Approximate values: calculated results with some random noise added.

Property: migration energy for two-dimensional diffusion in the (0 0 1) plane; system: fluorine diffusing interstitially in hexagonal beryllium oxide (P6_3mc, wurtzite, q=-1); approximate r2SCAN value: 0.5 eV.
In the approximate HSE06 description of argon diffusing interstitially in hexagonal beryllium oxide (P6_3mc, wurtzite, q=0), the E_mig for 3D diffusion is 1.56 eV.
Evaluating the migration energy for two-dimensional diffusion in the (0 0 1) plane for potassium diffusing interstitially in hexagonal beryllium oxide (P6_3mc, wurtzite, q=+1) with approximate r2SCAN gives 1.1 eV.
The approximate r2SCAN functional places the migration barrier height along [1 0 1] for tantalum diffusing interstitially in monoclinic hafnium oxide (P2_1/c, monoclinic, q=+2, unpaired electrons: 1) at 2.5 eV.
Within approximate r2SCAN, the migration energy for two-dimensional diffusion in the (0 0 1) plane for phosphorus diffusing interstitially in hexagonal zinc oxide (P6_3mc, wurtzite, q=+3) (remark: In r2SCAN a form with the displaced host atom further from the guest, or the host further rearranged, lies up to 0.3 eV below the lowest compact form; At the lowest form or the saddle a carrier is only weakly bound, and spreads over much of the supercell) comes to 1.09 eV.
In this work, the migration barrier height along [0 1 0] for platinum diffusing interstitially in monoclinic IGZO (P2/m, ordered crystalline, q=+2) at the approximate r2SCAN level is 2.1 eV.
